crystal  method  remark  work of separation W_sep [J m-2]
Pd(001) bonded to TiC(110)  ML-r²SCAN+rVV10  this method failed a lab check  4.5
Al(111) bonded to Zr-ended SrZrO₃(101)  ML-r²SCAN+rVV10  this method failed a lab check  1.2
Ag(001) on BeO(10−10) (wurtzite structure)  ML-r²SCAN+rVV10  this method failed a lab check  0.6
Ir(111) bonded to Ti-ended Ti₅Si₃(0001)  ML-r²SCAN+rVV10  this method failed a lab check  5.1
RuAl(110) on La-ended La2SiO5(010) (X1 oxyorthosilicate structure)  ML-r²SCAN+rVV10  this method failed a lab check  1.1
Ni(001) on NiSi(111) (MnP structure)  ML-r²SCAN+rVV10  this method failed a lab check  4.2
Os(0001) bonded to YB-ended YB₂(112̄1)  ML-r²SCAN+rVV10  this method failed a lab check  3.9
W(110) on TaN(10−10) (tungsten carbide structure)  ML-r²SCAN+rVV10  this method failed a lab check  3.7
Bi(0001) bonded to W₂C(101)  ML-r²SCAN+rVV10  this method failed a lab check  1.7
Au(001) on Si-ended CoSi(111) (FeSi structure)  ML-r²SCAN+rVV10  this method failed a lab check  2.7
Ti(0001) on ZrO2(001) (baddeleyite structure)  ML-r²SCAN+rVV10  this method failed a lab check  3.1
Ga(010) bonded to MoN(101̄0)  ML-r²SCAN+rVV10  this method failed a lab check  1.8
Cd(0001) bonded to rock salt-type TaN(110)  ML-r²SCAN+rVV10  this method failed a lab check  2.1
CuZn(110) bonded to LaAlO₃(101̄4)  ML-r²SCAN+rVV10  this method failed a lab check  1.0
NiAl(110) bonded to α-cristobalite-type SiO₂(001)  ML-r²SCAN+rVV10  this method failed a lab check  1.7
Tl(0001) bonded to Sr-ended SrZrO₃(010)  ML-r²SCAN+rVV10  this method failed a lab check  0.6
Sc(0001) on Pt2Si(101) (ThH2 structure)  ML-r²SCAN+rVV10  this method failed a lab check  4.1
Ba(110) bonded to SnO2-ended BaSnO₃(001)  ML-r²SCAN+rVV10  this method failed a lab check  2.6
Sb(0001) bonded to MgGa₂O₄(001)  ML-r²SCAN+rVV10  this method failed a lab check  0.4
AgMg(110) bonded to NaTaO₃(010)  ML-r²SCAN+rVV10  this method failed a lab check  0.7
Y(0001) on MoSi-ended Mo3Si(001) (A15 structure)  ML-r²SCAN+rVV10  this method failed a lab check  3.4
Ir(111) bonded to Sn-ended SrSnO₃(010)  ML-r²SCAN+rVV10  this method failed a lab check  2.1
Pt(111) bonded to MoB₂(101̄4)  ML-r²SCAN+rVV10  this method failed a lab check  4.0
W(110) bonded to LaScO₃(100)  ML-r²SCAN+rVV10  this method failed a lab check  2.0